A fitted model's guesses.

Calculations on Cs2HgB9Se9 in #2 with ML-r2SCAN meta-GGA yield an ion-clamped dielectric constant of 4.16. With ML-r2SCAN+U and HSE06, we obtain for YTaF8 in #7 an ion-clamped dielectric constant of 2.27. With ML-HSE06, on the structure from r2SCAN, we obtain for DyO2 in #139 a HSE06 electronic dielectric constant of 3.83. With ML-HSE06 hybrid DFT, we obtain for K2Tl3NpS6 in C2/m an ion-clamped dielectric constant of 6.74. With ML-r2SCAN0, we obtain for BaAu2P4 in Fddd an ion-clamped dielectric constant of 9.8. With ML-HSE06 hybrid DFT, we obtain for BaZrF6 in #67 an ion-clamped dielectric constant of 2.38. Calculations on Na3Ag2Cu3Ti4O12 in C2/m with ML-r2SCAN+U yield an ion-clamped dielectric constant of 5.44. Calculations on Sr4Nb2O9 in #176 with ML-r2SCANh yield an ion-clamped dielectric constant of 3.43. With ML-r2SCAN meta-GGA, we obtain for LiLa2NbO6 in #14 an ion-clamped dielectric constant of 4.57. With ML-HSE06 hybrid DFT, we obtain for Tl6SF4 in #128 an ion-clamped dielectric constant of 5.89. With ML-r2SCAN meta-GGA, we obtain for Si11Bi3As4S15 in C2 an ε_elec from r2SCAN of 6.67. With ML-HSE06 hybrid DFT, we obtain for BaTi6O12 in #2 an ion-clamped dielectric constant of 5.27.